This document contains no calculations or measurements, only machine-learned estimates of what each named method would give. Some random noise has been added.

ML-predicted r2SCAN+rVV10 film-substrate work of separation (including relaxation, with the impurity remaining on the surface where it is more stable) for Sn(100)/C54-type TiSi2(001) with 6.0 atoms of N per square nanometre between film and substrate (remark: this method has passed no lab check, and failed one on pairs that react): 0.77 J/m².
The work of separation (relaxed, with the impurity staying on whichever surface gives the lower energy) for the interface between Cu(001) and ZrO2-terminated BaZrO3(001) containing a sheet density of 8.0e14 N atoms per cm² (remark: not checked against measurements), according to ML-predicted r²SCAN, is about 0.0 J/m².
Going by ML-predicted HSE06, the E_b (neutral pair from neutral constituents, isolated defects minus complex) for a H dopant on an As site neighboring a N dopant on an As site in CuAu-I ordered In0.5Ga0.5As (modeled as an ordered alloy) should be about 0.53 eV.
With the ML-predicted HSE06 functional, the sequential binding energy (energy with which the preformed neutral cluster holds one further neutral interstitial) for a monovacancy with four P substituted in its first shell in silicon-I after capturing a single Ni interstitial works out to 2.8 eV.
Checked the ML-predicted r²SCAN segregation energy (dopant energy at the best interface site minus that inside the semiconductor) for an extra Zn atom between lattice sites sitting between the Sr film and the Si(111) surface (remark: an idealized interface) and got -2.6 eV.
The ML-predicted HSE06 data give the binding energy Eb (neutral defects, positive if bound) for the Au–Ru complex (Au_i–Ru_i) in cubic BAs as 2.0 eV.
Note that the ML-predicted r²SCAN relaxed interfacial work of separation for the NiAl(110)-on-Sc-terminated ScB2(11-21) interface carrying 1.1e15 atoms/cm² of B (remark: not checked against measurements) is 3.0 J/m².
The table lists the ML-predicted HSE06 association energy (neutral defects, positive = bound) for an interstitial Li atom next to substitutional Bi in Ge as about 0.0 eV.
The predicted bulk-to-interface transfer energy (dopant energy at the best interface site minus that in the semiconductor) for the Al-on-Si substitution sitting between the WGe2 film and the Si(110) surface (remark: an idealized interface), using ML-predicted r²SCAN, is -0.6 eV.
Result for a calcium atom occupying a germanium lattice site complexed with a copper atom occupying a silicon lattice site in zinc-blende Si0.5Ge0.5 (compositionally ordered alloy), ML-predicted HSE06 level, binding energy Eb (neutral pair from neutral constituents, isolated defects minus complex): about 2.2 eV.
Property: binding energy (positive if they attract) (between neutral defects); system: Sr on Si's site next to interstitial Sc in zinc-blende SiGe (F-43m, an ordered alloy); ML-predicted HSE06 value: 2.53 eV.
For Mg substituting for Si at the interface between Tm and SiGe(100) (remark: an idealized interface), the segregation energy (dopant energy at the best interface site minus that inside the semiconductor) at the ML-predicted r²SCAN level of theory is -1.5 eV.
Going by ML-predicted r2SCAN+rVV10, the work of separation (relaxed separated slabs minus the joined interface, per unit area, with the impurity on its preferred side) for the Al(111)-on-B-terminated ZrB2(0001) interface carrying Cl at 0.78 monolayer coverage (remark: this method has passed no lab check, and failed one on pairs that react) should be 0.65 J/m².
When a single Ag interstitial at the Os/Si(110) interface (remark: an idealized interface) is treated with ML-predicted r²SCAN, the segregation energy (negative when the best interface site is more stable than a site inside the semiconductor) is -1.5 eV.
With exchange and correlation described by ML-predicted HSE06, the binding energy of the complex (isolated defects minus complex) for neutral pair from neutral constituents for the (N_i–F_As) defect complex in cubic BAs is about 4.2 eV.
Method: ML-predicted r²SCAN; property: interface segregation energy (referenced to the dopant inside the semiconductor, negative if the best interface site attracts it); structure: a single Pd interstitial at the Si(110) face beneath a layer of Nb3Ga2 (remark: an idealized interface); value: about -1.9 eV.
If you need the interstitial-to-cluster binding energy for a single Fe interstitial attached to a complex of one vacancy and three Bi on adjoining lattice sites in diamond-cubic Ge (Fd-3m) (remark: all defects neutral), ML-predicted HSE06 gives 1.1 eV.
